These calculated values have been blurred a little, so none is exact

The H–Zr complex (H_i–Zr_Hf) in m-hafnia was studied in approximate HSE06, where its binding energy (positive if they attract) (Fermi level at the conduction band's bottom) equals -0.25 eV.

The H–vacancy complex (H_i–V_C) in 3C-silicon carbide was studied in approximate HSE06 (remark: the atom fills the vacancy), where its binding energy (positive if they attract) (Fermi level at the valence band's top) equals 0.75 eV.

Within approximate HSE06, the vacancy–Ge complex (V_Al–Ge_Al) in alpha-aluminum oxide in R-3c (remark: Ge_Al–v_Al can rearrange into a lower defect; v_Al can rearrange into a lower defect) is found to have a binding energy (positive if they attract) (Ge_Al(+1) + v_Al(0) → Ge_Al–v_Al(+1)) of 0.47 eV.